## Ag1 Ba1 Cr1 Se3 (P21/m)
ML-r²SCAN results
mean electron mass: 1.65 m_e

## Nb2O5 (P21/c), N on O's site
ML-r2SCAN with HSE06 band edges results
remark: further charges may be stable
transition level above valence band (0/-1): 1.74 eV